Machine-learning estimates, not calculations

| crystal | space group | system | theory | result |
|---|---|---|---|---|
| bulk 2H-molybdenum(IV) sulfide | P63/mmc, No. 194 | vanadium diffusing interstitially, q = +2 | ML-HSE06 | migration barrier 1.44 eV |
| bixbyite Y2O3 | - | N interstitial in charge state +3 | ML-HSE06 | migration barrier 1.06 eV |
| Si | Fd-3m | Al migration by the interstitial mechanism, diamond-cubic, charge -1 | ML-r2SCAN | activation energy for migration 1 eV |
| zinc-blende ZnTe | - | Fe_Zn bound to a nearest-neighbour Zn vacancy carrying total charge -1 | ML-estimated HSE06 | migration barrier 1.31 eV |
| β-Si3N4 | - | vacancy-assisted P on N sites (with V_N) in charge state -1 | ML-r2SCAN | migration barrier 5.03 eV |
| GaSb | - | interstitial Bi atoms with charge +1, zinc-blende | ML-r2SCAN | long-range migration barrier 1.06 eV |
| CdTe | F-43m | N in interstitial configuration with charge -3, zinc-blende | surrogate r2SCAN | migration barrier 1.32 eV |
| CoSi2 | - | S on the Si site paired with a Si vacancy, fluorite-type | surrogate r2SCAN | energy barrier for diffusion (excluding formation) 2.07 eV |
| 4H-SiC | - | Cd_Si–V_Si complex in charge state -1 | ML-predicted r2SCAN | rate-limiting migration barrier 3.57 eV |
| zinc-blende ZnSe | - | S(i) in charge state +2 | ML-predicted HSE06 | energy barrier for diffusion (excluding formation) 0.95 eV |
| BAs | F-43m | migration of interstitial Pt, zinc-blende, charge 0 | estimated HSE06 | hopping barrier for long-range diffusion 1.22 eV |
| hafnon, HfSiO4 | - | mobile interstitial Nb carrying total charge +3 | estimated r2SCAN | migration enthalpy 0.65 eV |
| monoclinic ZrO2 | - | I(i)(-1) | ML-predicted r2SCAN | migration barrier 1.75 eV |
| SiO2 | P3221 | diffusing Ga interstitials carrying total charge +1, α-quartz | ML-estimated HSE06 | energy barrier for diffusion (excluding formation) 0.35 eV |
| HfO2 | - | O-site P with an adjacent O vacancy, q = +1, monoclinic | ML-predicted r2SCAN | migration barrier 2.57 eV |
| La2O3 | - | vacancy-assisted Br on O sites (with V_O) with charge +3, hexagonal | ML-predicted HSE06 | migration barrier 1.51 eV |
| Ga2O3 | - | interstitial P atom in charge state +1, β-phase | ML-estimated r2SCAN | migration barrier 1.06 eV |
| GeO2 | P42/mnm | Ba migration by the vacancy mechanism, rutile, on Ge's site, paired with a vacancy of Ge, charge -6 | surrogate HSE06 | kinetic barrier to long-range diffusion 2.66 eV |
| C | Fd-3m | vacancy-mediated O_C (V_C partner) in the +2 charge state, diamond-cubic | ML-predicted r2SCAN | activation energy for migration 6.85 eV |
| AlAs | - | +3 state of mobile interstitial Br, zinc-blende | ML-predicted HSE06 | hopping barrier for long-range diffusion 1.72 eV |
| LiTaO3 | R3c | Pt migration by the interstitial mechanism, rhombohedral, charge +2 | ML-estimated HSE06 | hopping barrier for long-range diffusion 2.17 eV |
| BeO | - | interstitial B with charge +1, wurtzite | ML-predicted r2SCAN | activation energy for migration 1.17 eV |
| YF3 | - | mobile interstitial B with charge +3, orthorhombic | surrogate HSE06 | rate-limiting migration barrier 1.07 eV |
| InP | F-43m | Ga migration by the vacancy mechanism, zinc-blende, on P's site, paired with a vacancy of P, charge +3 | ML-estimated r2SCAN | energy barrier for diffusion (excluding formation) 2.07 eV |